- SnPtBr₆ (#15): ML-hybrid DFT (HSE06) estimated band gap 2.34 eV